Estimates, from a fitted model

# ML-estimated Youngs modulus [gigapascals]; ML-estimated formation enthalpy [eV per atom]; ML-estimated Debye temperature Θ_D [K]
Co₂O₃: 290 -1.27 619
Dy₃Nb₀.₂Ta₀.₈O₇ (No. 225): 210 -3.69 423
SnTa₂C: 220 -0.45 297
Fe₀.₉₁Co₀.₀₉C: 260 0.07 625
Ti0.91W0.09C: 480 -0.93 852
DyFe₄Sb₁₂: 130 -0.21 301
Hf₀.₇₈Zr₀.₂₂B₂: 538 -1.09 742
Pt₀.₆Li₀.₄: 150 -0.48 272
Ru₀.₀₄Au₀.₉₆: 80 0.07 163
Al₂.₉₂₈₅Ni₁.₈₄₄₆Be₀.₂₀₅Fe₀.₀₂₂: 220 -0.53 570
MgCo₂Sn: 180 -0.14 416
TiC0.873B0.097: 430 -0.96 899
HgH2: 20 0.26 134
Zr₃RuC: 210 -0.72 370
Ti₃Co₀.₅₅Ni₀.₅₅O₁.₈: 220 -1.82 499
Ta₅.₀₇Ti₂.₉₃O₀.₀₂: 110 -0.03 208
Ba₄Gd₂B₂Al₂O₁₃: 130 -3.40 393
LaGaB: 160 -0.58 377
Si₀.₃₁Ge₀.₆₉: 130 -0.03 422
Cr₀.₂Mo₀.₈B₂: 460 -0.41 783
Zr₀.₃Nb₀.₇C: 470 -0.84 760
Ca₂YNbS₆: 80 -1.92 335
Nb₀.₃V₀.₇C: 480 -0.61 893
Pt₀.₈Rh₀.₂: 200 0.03 258
HfCrTaTiVC₅: 440 -0.67 637
Sb₂O₂.₉₅S₀.₀₅: 51 -1.44 258
Mn0.41Pt0.59: 240 -0.45 304
Nb₇Fe₆: 230 -0.09 402
Ni₀.₁₈Au₀.₈₂: 100 0.02 189
Sr₄PdO₆: 140 -2.50 398
Cs6NbMo3: 10 0.28 81.9
Ti₀.₈₂W₀.₁₈C: 500 -0.84 796